According to ML-HSE06 hybrid DFT, a selenium-site vacancy in SrYAgSe$_2$S (#63) (remark: further charges may be stable) has an ε(0/+1) − E$_v$ of 1.2 eV.
According to ML-DD-RSH-CAM, zirconium incorporated on the yttrium sublattice in YAgSe$_2$ (#19) (remark: further charges may be stable) has an ε(0/+1) − E$_v$ of 1.5 eV.
At the ML-HSE06 hybrid DFT level, a hydrogen interstitial defect in BaWO$_4$ (barium tungstate) (#88) (remark: further charges may be stable) shows an ε(0/+1) − E$_v$ of 4.3 eV.
At the ML-HSE06 hybrid DFT level, Sc on Hf's site in K2Hf2O5 (C2/m) (remark: further charges may be stable) shows an ε(0/+1) − E$_v$ of 0.7 eV.
According to ML-r2SCAN+rVV10 with HSE06 band edges, erbium incorporated on the zinc sublattice in ordered Mg$_{0.5}$Zn$_{0.5}$Se (#115) (remark: further charges may be stable; 4f levels left out) has an ε(0/+1) − E$_v$ of 2.9 eV.
According to ML-r2SCAN with HSE06 band edges, a lanthanum-on-strontium antisite in BaLa$_2$SrS$_5$ (#140) (remark: further charges may be stable) has an ε(0/+1) − E$_v$ of 2.3 eV.
According to ML-HSE06 hybrid DFT, aluminum incorporated on the zinc sublattice in Zn$_2$SnS$_4$ (#74) (remark: further charges may be stable) has an ε(0/+1) − E$_v$ of 1.4 eV.
According to ML-HSE06 hybrid DFT, Mg on Si's site in SiC (P63mc) (remark: further charges may be stable) has an ε(0/+1) − E$_v$ of 0.2 eV.